Neural-network predictions (not calculations).

[ML-r2SCAN+U] BaTe₄O₈(PO₄)₂ [I4̄2m]: maximum k_t² = 1.22 %
[ML-r2SCAN meta-GGA] Hf₄C₂AsSe [P6̄m2]: AU = 0.111
[ML-r2SCAN meta-GGA] Ag2TiGa [Fm-3m], neutral Ga vacancy: vacancy-induced change in total magnetic moment = 0.010 μB
[ML-r2SCAN meta-GGA] Y2FeRhN4 [P-1], neutral N vacancy: vacancy-induced change in total magnetic moment = 0.469 μB